Si30.2B8.2Al4.7O11.4N45.5 glass; ML-r2SCAN+rVV10 (remark: a learned potential made the glass); Young's modulus of elasticity 211 GPa